A fitted model's guesses for real and hypothetical materials (not simulated directly):

Task: estimate the ML-DFT (r2SCAN) result for amorphous Si39Ba39Ta22 oxynitride with 59% N (remark: a learned potential made the glass).
Answer: static k value 13.9

Q: What does ML-DFT (r2SCAN) give for the (112) surface of Zn2Co4GeSi (space group P4/mmm)?
A: The surface energy per unit area is 1.68 J m-2.

Task: estimate the ML-DFT (r2SCAN) result for the (10-14) surface of Ge2TeSe (space group R-3m).
Answer: VBM depth below vacuum 4.35 eV

Q: What does ML-DFT (r2SCAN) give for the (01-13) face of Sc6Ta8AlPt2O6 (space group No. 164)?
A: The surface energy per unit area is 1.84 J m-2.

Q: What does ML-DFT (r2SCAN) give for the (112) surface of DyAg2Ge2 (space group I4/mmm)?
A: The surface energy per unit area is 0.96 J m-2.

Task: estimate the ML-RPBE result for the (111) face of RhIrIn2 (space group No. 47).
Answer: ΔE_O (RPBE) 0.91 eV

Task: estimate the ML-r2SCAN+rVV10 result for amorphous S36Sn16Te33Se15 (remark: a learned potential made the glass).
Answer: Young's modulus 19.7 GPa

Q: What does ML-DFT (r2SCAN) give for S in Ni at 800 K?
A: The free energy of grain boundary segregation is -1.20 eV.

Q: What does ML-HSE06 + SOC give for GaAs0.9375P0.0625/GaAs on GaAs(110) (remark: this method failed a lab check)?
A: The CBM of GaAs relative to GaAs0.9375P0.0625 is -0.01 eV.

Task: estimate the ML-r2SCAN+rVV10 result for NaTlZnCl4 (space group No. 11).
Answer: effective mass of holes 1.58 m0

Task: estimate the ML model of the study of a defect (r2SCAN, against HSE06's band edges, with one trapped carrier's self-interaction removed) result for the point defect In(i) in NdAlO3 (space group No. 140) (remark: further charges may be stable).
Answer: ΔE_f of the defect at midgap under optimal growth conditions for its formation 7.24 eV

Q: What does ML-r2SCAN+rVV10 give for Cr(110) deposited on matlockite-type LaOCl(001) (remark: this method failed a lab check)?
A: The interfacial work of separation is 0.74 J m-2.

Q: What does ML-hybrid DFT (HSE06) give for Fr6Br3Cl2 (space group C2/m)?
A: The predicted bandgap energy is 0.00 eV.

Q: What does ML-DFT (r2SCAN) give for Mg4Ti4CuSnC (space group No. 123)?
A: The E_f is -0.30 eV per atom.

Task: estimate the ML-hybrid DFT (HSE06) result for PbSrCr2O8 (space group R-3).
Answer: high-frequency dielectric constant 3.95

Q: What does ML-r2SCAN+rVV10 give for the point defect V(In)× in As2In3S7 (space group No. 36) (In-rich)?
A: The formation enthalpy is 0.57 eV.